Estimates for ideal, clean interfaces

crystal & theory & remark & result \\
\hline
C2 Ni$_{5}$Ge$_{3}$(110)/Pm$\bar{3}$m HfRu(100) interface & ML-predicted r²SCAN+rVV10 & - & work of interfacial separation 4.45 J/m2 \\
P4$_{3}$2$_{1}$2 ZnP$_{2}$(001)/Cmc2$_{1}$ Y$_{3}$GaO$_{6}$(110) interface & ML-predicted r²SCAN+rVV10 & - & work of interfacial separation 0.75 J/m2 \\
interface between Hf(0001) and SnO$_{2}$(100) & ML-predicted r²SCAN+rVV10 & this method failed a lab check: a work of adhesion's change between two substrates & work of separation (WoS) 5.6 J/m2 \\
Fm$\bar{3}$m Au(111)/P6$_{3}$/mmc WB$_{2}$(0001) interface & ML-predicted r²SCAN+rVV10 & - & work of interfacial separation 4.53 J/m2 \\
Pm$\bar{3}$m TiIr$_{3}$(110)/Fm$\bar{3}$m GeTe(100) interface & ML-predicted r²SCAN+rVV10 & this method failed a lab check: work of separation & work of interfacial separation 3.17 J/m2 \\
Fm$\bar{3}$m YB$_{12}$(100)/Pm$\bar{3}$m YbHg(110) interface & ML-predicted r²SCAN+rVV10 & - & work of interfacial separation 3 J/m2 \\
interface between W(110) and MoC(10$\bar{1}$0) & ML-predicted r²SCAN+rVV10 & this method has passed no lab check, and failed one on pairs that react & work of separation (WoS) 6.11 J/m2 \\
Fm$\bar{3}$m Ir$_{2}$P(100)/I4/mcm CuAl$_{2}$(101) interface & ML-predicted r²SCAN+rVV10 & - & work of interfacial separation 5.18 J/m2 \\
P6$_{3}$/mmc Ti$_{2}$AlC(0001)/I$\bar{4}$ Cu$_{2}$ZnSnS$_{4}$(100) interface & ML-predicted r²SCAN+rVV10 & this method failed a lab check: work of separation & work of interfacial separation 3.28 J/m2 \\
P6/mmm ZrB$_{2}$(10$\bar{1}$1)/Pm$\bar{3}$m VIr$_{3}$(111) interface & ML-predicted r²SCAN+rVV10 & - & work of interfacial separation 4.79 J/m2 \\
Fm$\bar{3}$m Pd(100)/P6/mmm TiB$_{2}$(10$\bar{1}$2) interface & ML-predicted r²SCAN+rVV10 & - & work of interfacial separation 4.67 J/m2 \\
Fm$\bar{3}$m TbAs(100)/P6$_{3}$/mmc AuSn(10$\bar{1}$1) interface & ML-predicted r²SCAN+rVV10 & - & work of interfacial separation 1.18 J/m2 \\
Pnma BaCu$_{2}$Se$_{2}$(101)/R$\bar{3}$m Ba$_{2}$NF(0001) interface & ML-predicted r²SCAN+rVV10 & - & work of interfacial separation 1.13 J/m2 \\
Pm$\bar{3}$m MgPd(110)/P$\bar{6}$2m NaO(10$\bar{1}$0) interface & ML-predicted r²SCAN+rVV10 & this method failed a lab check: work of separation & work of interfacial separation 1.34 J/m2 \\
Pm$\bar{3}$m Ba$_{3}$SnO(100)/P6$_{3}$/mmc Ti$_{2}$AlN(0001) interface & ML-predicted r²SCAN+rVV10 & - & work of interfacial separation 2.09 J/m2 \\
P$\bar{3}$m1 Zr$_{5}$Te$_{6}$(10$\bar{1}$1)/Im$\bar{3}$m Cs(100) interface & ML-predicted r²SCAN+rVV10 & - & work of interfacial separation 0.7 J/m2 \\
Fm-3m LiCl(100) on I-4 Cu2ZnSnS4(100) & ML-predicted r²SCAN+rVV10 & - & work of interfacial separation 0.17 J/m2 \\
P21/m HfSe3(001) on P-6m2 InSe(0001) & ML-predicted r²SCAN+rVV10 & - & work of interfacial separation 0.24 J/m2 \\
Fd$\bar{3}$m TiW(100) [bcc (100)]/R$\bar{3}$m RbNdSe$_{2}$(0001) interface & ML-predicted r²SCAN+rVV10 & this method failed a lab check: work of separation & work of interfacial separation 0.36 J/m2 \\
interface between Sc(0001) and VSi-terminated V$_{3}$Si(001) & ML-predicted r²SCAN+rVV10 & this method has passed no lab check, and failed one on pairs that react & work of separation (WoS) 3.76 J/m2 \\
Pm$\bar{3}$m YZn(110)/P$\bar{6}$m2 TaN(10$\bar{1}$0) interface & ML-predicted r²SCAN+rVV10 & - & work of interfacial separation 2.56 J/m2 \\
P-62m TaN(10-10) on C2/m MnPS3(001) & ML-predicted r²SCAN+rVV10 & this method failed a lab check: work of separation & work of interfacial separation 1.83 J/m2 \\
P$\bar{3}$c1 Mg$_{4}$Nb$_{2}$O$_{9}$(0001)/I$\bar{4}$2d SiO$_{2}$(101) interface & ML-predicted r²SCAN+rVV10 & - & work of interfacial separation 1.34 J/m2 \\
Fm$\bar{3}$m Li$_{3}$Sb(111)/P6$_{3}$/mmc MnTe(0001) interface & ML-predicted r²SCAN+rVV10 & - & work of interfacial separation 0.61 J/m2 \\
Pnma Pt3Ge2(100) on P-3m1 MgBr2(0001) & ML-predicted r²SCAN+rVV10 & this method failed a lab check: work of separation & work of interfacial separation 0.37 J/m2 \\
Pnma Nb$_{2}$C(100)/Pca2$_{1}$ ZrO$_{2}$(100) interface & ML-predicted r²SCAN+rVV10 & this method failed a lab check: work of separation & work of interfacial separation 2.16 J/m2 \\
P6$_{3}$/mmc Cd(10$\bar{1}$0)/F$\bar{4}$3m NbRuSb(110) interface & ML-predicted r²SCAN+rVV10 & this method failed a lab check: work of separation & work of interfacial separation 1.91 J/m2 \\
interface between Li(110) and MoSi-terminated Mo$_{3}$Si(001) & ML-predicted r²SCAN+rVV10 & this method has passed no lab check, and failed one on pairs that react & work of separation (WoS) 2.12 J/m2 \\
P6$_{3}$/mmc Ti$_{2}$GaC(0001)/R$\bar{3}$ MgPdF$_{6}$(01$\bar{1}$2) interface & ML-predicted r²SCAN+rVV10 & this method failed a lab check: work of separation & work of interfacial separation 8.04 J/m2 \\
Fm$\bar{3}$m LiBr(100)/Fd$\bar{3}$m La$_{2}$Sn$_{2}$O$_{7}$(100) interface & ML-predicted r²SCAN+rVV10 & - & work of interfacial separation 0.61 J/m2 \\
LiCoO₂ (10-14) grown on monoclinic Al₂O₃ (100) & ML-predicted r²SCAN+rVV10 & - & work of interfacial separation 2.54 J/m2 \\
La(001) on LaPO4(001) (monazite structure) & ML-predicted r²SCAN+rVV10 & this method failed a lab check: a work of adhesion's change between two substrates & work of separation (WoS) 1.05 J/m2 \\